Estimates for ideal, clean interfaces

{"formula": "film of BaTe(100) on Sc2O3(100)", "xc": "surrogate r2SCAN+rVV10", "work of separation (WoS) [J/m2]": 1}
{"formula": "Im-3m Nb(100) on I4/mcm Ta5Si3(211)", "xc": "surrogate r2SCAN+rVV10", "work of separation (WoS) [J/m2]": 4.5}
{"formula": "P63/mmc Pm(0001) on Pm-3n Nb3Au(111)", "xc": "surrogate r2SCAN+rVV10", "work of separation (WoS) [J/m2]": 3.2}
{"formula": "film of Nb3B2(100) on Mo5Si3(101)", "xc": "surrogate r2SCAN+rVV10", "work of separation (WoS) [J/m2]": 4.7}
{"formula": "film of PrH2(110) on Ir2Si(001)", "xc": "surrogate r2SCAN+rVV10", "work of separation (WoS) [J/m2]": 3.2}
{"formula": "film of Y3Ge4(001) on Pb(111)", "xc": "surrogate r2SCAN+rVV10", "work of separation (WoS) [J/m2]": 1.2}
{"formula": "film of Ga(111) on HfSi(001)", "xc": "surrogate r2SCAN+rVV10", "work of separation (WoS) [J/m2]": 2.1}
{"formula": "TiN(001) in contact with LaInO3(001) (orthorhombic perovskite type)", "xc": "surrogate r2SCAN+rVV10", "remark": "this method failed a lab check: a work of adhesion's change between two substrates", "interfacial cleavage energy [J/m2]": 1.9}
{"formula": "film of BaAg2(011) on Ge2ON2(100)", "xc": "surrogate r2SCAN+rVV10", "remark": "this method failed a lab check: work of separation", "work of separation (WoS) [J/m2]": 2.7}
{"formula": "film of TaRu(101) on hexagonal La(0001)", "xc": "surrogate r2SCAN+rVV10", "work of separation (WoS) [J/m2]": 2.9}
{"formula": "film of Pt2Ge3(100) on rock-salt NbN(100)", "xc": "surrogate r2SCAN+rVV10", "work of separation (WoS) [J/m2]": 2.1}
{"formula": "film of Gd2BiO2(001) on BaWO4(112)", "xc": "surrogate r2SCAN+rVV10", "remark": "this method failed a lab check: work of separation", "work of separation (WoS) [J/m2]": 1.8}
{"formula": "film of ZrSi2(010) on Mo2B(101)", "xc": "surrogate r2SCAN+rVV10", "work of separation (WoS) [J/m2]": 4.8}
{"formula": "film of LaOBr(001) on SrMg2Sb2(0001)", "xc": "surrogate r2SCAN+rVV10", "work of separation (WoS) [J/m2]": 0.3}
{"formula": "film of ZrSi2(001) on IrO2(100)", "xc": "surrogate r2SCAN+rVV10", "work of separation (WoS) [J/m2]": 4.5}
{"formula": "film of Pd(100) on SrZn2As2(10-11)", "xc": "surrogate r2SCAN+rVV10", "remark": "this method failed a lab check: work of separation", "work of separation (WoS) [J/m2]": 2.1}